# A fitted model's guesses for materials that may not exist

ML-r²SCAN+rVV10 shifted to the HSE06 gap run on C12H8MnP4 (space group C2/c, #15) finished: n(0) = 2.06
ML-r²SCAN shifted to the HSE06 gap run on TiSi31C32 (space group P-43m, #215) finished: n(0) = 2.58
ML-r²SCAN shifted to the HSE06 gap run on NaZnGaF6 (space group P-31c) finished: n(0) = 1.418
ML-r²SCAN shifted to the HSE06 gap run on Rb3NaW2O6 (space group P-3m1, #164) finished: n(0) = 1.86
ML-r²SCAN+rVV10 shifted to the HSE06 gap run on InRbP2O7 (space group C2, #5) finished: n(0) = 1.61
ML-r²SCAN+rVV10 shifted to the HSE06 gap run on La3SeBr7 (space group P3m1, #156) finished: n(0) = 2.00
ML-r²SCAN shifted to the HSE06 gap run on K3Zn2PuO6 (space group C2/m) finished: n(0) = 1.94
ML-r²SCAN+rVV10 shifted to the HSE06 gap run on Rb2H17C20S2ClO7 (space group P1, #1) finished: n(0) = 1.71
ML-r²SCAN+rVV10 shifted to the HSE06 gap run on Ag3InK7Cs2As5 (space group Ibam, #72) finished: n(0) = 2.61
ML-r²SCAN shifted to the HSE06 gap run on K2Ge2Si2O7 (space group P-3m1, #164) finished: n(0) = 1.76
ML-r²SCAN+rVV10 shifted to the HSE06 gap run on C19H15IN2O (space group P-1, #2) finished: n(0) = 1.89
ML-r²SCAN shifted to the HSE06 gap+SOC run on SnGePbIClO2 (space group Cm, #8) finished: n(0) = 2.51
ML-r²SCAN shifted to the HSE06 gap run on Zr3Pd3Sb4 (space group I-43d) finished: n(0) = 5.20
ML-r²SCAN+rVV10 shifted to the HSE06 gap run on Ta3SeBr6Cl (space group P3m1, #156) finished: n(0) = 2.63
ML-r²SCAN+U shifted to the HSE06 gap run on lithium nickel molybdenum oxide (Li2Ni6Mo3O14) (space group P2_1/m, #11) finished: n(0) = 2.33
ML-r²SCAN shifted to the HSE06 gap run on Cu3In3Ba3Se2O7 (space group C2/c, #15) finished: n(0) = 2.31